| compound | space group | functional | result |
|---|---|---|---|
| SrB2O4 | Pnma | ML-r2SCAN meta-GGA | estimated slope of E_g versus the natural logarithm of volume -5.69 eV |
| Mo6FeGe | Pm-3 | ML-r2SCAN meta-GGA | B/G 2.02 |